{"formula": "TiAsNO7", "sg": "I-4", "xc": "ML-r2SCAN meta-GGA", "predicted derivative of the smallest direct gap with respect to ln V [eV]": -2.4}